Surrogate-model predictions

When Ca(001) on B-ended TiB2(0001) (aluminium diboride structure) is calculated with ML-r2SCAN+rVV10 (remark: this method has passed no lab check, and failed one on pairs that react), the interfacial work of separation is 3.4 J/m2.
We ran ML-r2SCAN+rVV10 on Ce (001)/ThO2 (111) (remark: this method failed a lab check: a work of adhesion's change between two substrates) and found that its interfacial work of separation is 1.4 J/m2.
When PdHg (111) on LaS (100) is calculated with ML-r2SCAN+rVV10, the interfacial work of separation is 2.05 J/m2.
We ran ML-r2SCAN+rVV10 on P-3m1 PdTe2(0001) on P63/mmc Zr3Al3C5(0001) and found that its interfacial work of separation is 1.75 J/m2.
We ran ML-r2SCAN+rVV10 on NiSi2 (110) on CuGaS2 (110) (remark: this method failed a lab check: work of separation) and found that its interfacial work of separation is 1.02 J/m2.
When I41/amd TiO2(112) on R-3m Bi2Te2S(0001) is calculated with ML-r2SCAN+rVV10, the interfacial work of separation is 0.24 J/m2.
When Dy (10-10) on ScPt (110) is calculated with ML-r2SCAN+rVV10, the interfacial work of separation is 2.48 J/m2.
We ran ML-r2SCAN+rVV10 on Co2MnSi (111) on SrIn2P2 (0001) (remark: this method failed a lab check: work of separation) and found that its interfacial work of separation is 3.35 J/m2.
When KNdTe2 (10-14) on K2Te (110) is calculated with ML-r2SCAN+rVV10, the interfacial work of separation is 0.36 J/m2.
We ran ML-r2SCAN+rVV10 on Ba2ZrS4 (110) on InSe (0001) (P63/mmc) and found that its interfacial work of separation is 0.23 J/m2.
When Pd7Se2 (001) on cubic ZnS (110) is calculated with ML-r2SCAN+rVV10 (remark: this method failed a lab check: work of separation), the interfacial work of separation is 1.21 J/m2.
When MoSi2 (001) on BaNbO3 (110) is calculated with ML-r2SCAN+rVV10, the interfacial work of separation is 1.68 J/m2.
We ran ML-r2SCAN+rVV10 on Ti3AlN (100) on PtSn (10-10) and found that its interfacial work of separation is 2.39 J/m2.
We ran ML-r2SCAN+rVV10 on Ti6Ge5 (010) on Pb (111) and found that its interfacial work of separation is 1.63 J/m2.
When Ir4Si5 (001) on Pt2Ge3 (100) is calculated with ML-r2SCAN+rVV10, the interfacial work of separation is 3.51 J/m2.
When YGe3 (010) on Ca3WO6 (10-1) is calculated with ML-r2SCAN+rVV10 (remark: this method failed a lab check: work of separation), the interfacial work of separation is 1.75 J/m2.
We ran ML-r2SCAN+rVV10 on IrGe (101) on SrSn (010) and found that its interfacial work of separation is 1.61 J/m2.
We ran ML-r2SCAN+rVV10 on AgMg(110) on MgTiO3(10−14) (ilmenite structure) (remark: this method failed a lab check: a work of adhesion's change between two substrates) and found that its interfacial work of separation is 0.82 J/m2.
When Pnma IrSi(101) on R-3c GaF3(0001) is calculated with ML-r2SCAN+rVV10 (remark: this method failed a lab check: work of separation), the interfacial work of separation is 1.69 J/m2.
We ran ML-r2SCAN+rVV10 on TbZn (111) on SiC (110) (F-43m) (remark: this method failed a lab check: work of separation) and found that its interfacial work of separation is 3.17 J/m2.
When Nb2C (100) on OsAl2 (001) is calculated with ML-r2SCAN+rVV10 (remark: this method failed a lab check: work of separation), the interfacial work of separation is 3.87 J/m2.
We ran ML-r2SCAN+rVV10 on LiO (0001) on hexagonal GaN (10-10) and found that its interfacial work of separation is 1.36 J/m2.
When P4/nmm SrTiN2(001) on I-42d MgGeP2(100) is calculated with ML-r2SCAN+rVV10, the interfacial work of separation is 0.96 J/m2.
When ScAuSn (110) on La2SiO5 (010) is calculated with ML-r2SCAN+rVV10, the interfacial work of separation is 1.36 J/m2.